These calculated values have been blurred a little, so none is exact

- zinc-blende SiGe, C_Si-V_Si pair, an ordered alloy: approximate HSE06 (remark: C_Si–v_Si(0) can rearrange into a lower defect; C_Si–v_Si can rearrange into a lower defect) 0/-1 transition level relative to the CBM (downward) 0.26 eV
- 4H-SiC, B_Si-B_Si pair: approximate HSE06 (remark: the host may rearrange around B_Si–B_Si(+2); at or just beyond a band edge in HSE06) transition level above valence band (+2/0) 0.54 eV
- baddeleyite-type HfO2, single Cu interstitial with C on the O sublattice as its nearest neighbour: approximate HSE06 (remark: a level of C_O–Cu_i may be missing) binding energy of the neutral pair 4.07 eV
- bixbyite Y2O3, Cl(O) diffusing via V(O) with charge +3: approximate HSE06 migration barrier (in all three dimensions) 1.42 eV
- β-Ga2O3 (space group C2/m), complex of S at an O site and a V_Ga vacancy: approximate HSE06 (remark: S_O–v_Ga can rearrange into a lower defect) transition level above valence band (0/-1) 3.01 eV
- wurtzite GaN, complex of Ca replacing a Ga atom and Ge on the Ga site: approximate HSE06 (+1/0) level measured from the valence band maximum 0.1 eV
- alpha-quartz SiO2 (space group P3221), Zr at a site normally held by Si in the first coordination shell of an interstitial F atom: approximate HSE06 (remark: Zr_Si–F_i can rearrange into a lower defect; F_i can rearrange into a lower defect) binding energy evaluated at mid-gap 1.03 eV
- ZrO2 (space group P21/c), Be atom at an interstitial site [+2], monoclinic: approximate r2SCAN migration barrier (along [0 0 1]) 0.63 eV